Crystal; Symmetry; Functional; Constringence
TlAsCdCl6; P-31c; ML-r2SCAN+rVV10 shifted to the HSE06 gap; 16
Rb2HfI2Cl4; P312; ML-r2SCAN shifted to the HSE06 gap + SOC; 17
H28C31N9Cl3O7; P-1; ML-r2SCAN+rVV10 shifted to the HSE06 gap; 14
Se28H34Pa8O8W2; P-1; ML-r2SCAN+rVV10 shifted to the HSE06 gap; 10
strontium hafnium telluride SrHfTe3; P-1; ML-r2SCAN shifted to the HSE06 gap; 7
cesium lithium scandium iodide Cs2LiScI6; Fm-3m; ML-r2SCAN+U shifted to the HSE06 gap; 13
GdGaO3; R-3c; ML-r2SCAN shifted to the HSE06 gap; 46
O7H6CdN4S2; P2_1/c; ML-r2SCAN+rVV10 shifted to the HSE06 gap; 64
mercury platinum oxide Hg2Pt3O8; C2/m; ML-r2SCAN shifted to the HSE06 gap; 11
lanthanum bismuth titanium oxide LaBi7Ti6O24; P1; ML-r2SCAN shifted to the HSE06 gap + SOC; 20
NaH3F4; R-3c; ML-r2SCAN shifted to the HSE06 gap; 126
NbYSrBaO6; P222; ML-r2SCAN shifted to the HSE06 gap; 31
B4O3N2; Fmm2; ML-r2SCAN+rVV10 shifted to the HSE06 gap; 53
CeW(AsO4)2; P-3; ML-r2SCAN+U shifted to the HSE06 gap; 27
SeOF2; Pnna; ML-r2SCAN+rVV10 shifted to the HSE06 gap; 38
SrSn3O4; Cmmm; ML-r2SCAN shifted to the HSE06 gap; 8
cadmium mercury lead bromide CdHg3Pb4Br24; Cmcm; ML-r2SCAN shifted to the HSE06 gap; 7
Si2H12C6Br3Cl; P-43m; ML-r2SCAN+rVV10 shifted to the HSE06 gap; 38
palladium gallium oxide PdGa2O5; C2/m; ML-r2SCAN+rVV10 shifted to the HSE06 gap; 13
sodium plutonium oxide Na4PuO4; Cmcm; ML-r2SCAN shifted to the HSE06 gap; 22
Sr5Ca3Mn7TiO24; Cm; ML-r2SCAN+U+rVV10 shifted to the HSE06 gap; 8
rubidium thallium zinc fluoride RbTlZnF4; P2_1/m; ML-r2SCAN+rVV10 shifted to the HSE06 gap; 35
thallium magnesium tin chloride Tl3MgSn2Cl9; P-3m1; ML-r2SCAN+rVV10 shifted to the HSE06 gap; 14
CaSO3; P2_1/c; ML-r2SCAN+rVV10 shifted to the HSE06 gap; 52
gadolinium tantalum oxide GdTa3O9; P2_1/m; ML-r2SCAN shifted to the HSE06 gap; 32
zinc magnesium tungsten oxide Zn2MgWO6; P2_1/c; ML-r2SCAN shifted to the HSE06 gap; 23
calcium tantalum cadmium fluoride CaTa4CdF24; P4_2nm; ML-r2SCAN+rVV10 shifted to the HSE06 gap; 69
YFeP2O8; P-3; ML-r2SCAN+U shifted to the HSE06 gap; 25
Mg2Sr3BaBr2F10; P2_1/c; ML-r2SCAN+rVV10 shifted to the HSE06 gap; 62
NbRbH2Cl8; P-1; ML-r2SCAN+rVV10 shifted to the HSE06 gap; 12
Zn2ScO6As; C2/c; ML-r2SCAN shifted to the HSE06 gap; 38
aluminum gallium oxide Al3Ga5O12; Ia-3d; ML-r2SCAN shifted to the HSE06 gap; 54